Neural-network predictions (not first-principles results).

Calculations on Be3PN in R-3c with ML-r²SCAN shifted to the HSE06 gap yield a birefringence at long wavelengths of 0.073.
With ML-r²SCAN+rVV10 shifted to the HSE06 gap, we obtain for UC10O2N2H10Cl4 in P-1 a birefringence at long wavelengths of 0.267.